| Crystal | Theory | Remark | Young's modulus E [GPa] |
|---|---|---|---|
| amorphous zinc boron zirconium oxide (Zn0.59B0.25Zr0.16O1.285) | ML-r2SCAN+rVV10 | a learned potential made the glass | 90 |
| amorphous Lu86Ta14 oxynitride with 36% N | ML-r2SCAN+rVV10 | a learned potential made the glass | 123 |
| amorphous Al53B47 oxynitride with 41% N | ML-r2SCAN+rVV10 | a learned potential made the glass | 141 |
| amorphous Zr40Lu30Si25B5 oxide | ML-r2SCAN+rVV10 | a learned potential made the glass | 106 |
| amorphous tin zinc zirconium indium oxide (Sn0.4Zn0.31Zr0.23In0.06O1.66) | ML-r2SCAN+rVV10 | a learned potential made the glass | 120 |
| amorphous Zr-Bi-O-N (cation ratio Zr:Bi = 69:31, N/(N+O) = 0.5) | ML-r2SCAN+rVV10 | a learned potential made the glass | 109 |
| a-Si-H-Au-N (22 at.% H, 14 at.% Au and 10 at.% N, balance Si, 2.081 g/cc) | ML-r2SCAN+rVV10 | a learned potential made the glass | 81 |
| Cu-Y amorphous alloy (15 at.% Y, balance Cu) | ML-r²SCAN | a learned potential made the glass; the modulus is about 15% above a fully relaxed glass's | 76 |
| amorphous Sc66Hf26Si8 oxide | ML-r2SCAN+rVV10 | a learned potential made the glass | 136 |
| a-Nb-P-H (44 at.% P and 4 at.% H, balance Nb, 2.577 g/cc) | ML-r2SCAN+rVV10 | a learned potential made the glass | 180 |
| amorphous Si73B27 oxynitride with 14% N | ML-r2SCAN+rVV10 | a learned potential made the glass | 68 |
| amorphous Y79La21 oxide | ML-r2SCAN+rVV10 | a learned potential made the glass | 101 |
| amorphous bismuth aluminum germanium oxide (Bi0.67Al0.25Ge0.08O1.54) | ML-r2SCAN+rVV10 | a learned potential made the glass | 55 |
| amorphous Zr18Te82 | ML-r2SCAN+rVV10 | a learned potential made the glass | 22.5 |
| a-SiC0.093N0.07 (2.292 g/cc) | ML-r2SCAN+rVV10 | a learned potential made the glass | 123 |
| amorphous tantalum bismuth oxide (Ta0.54Bi0.46O2.04) | ML-r2SCAN+rVV10 | a learned potential made the glass | 68 |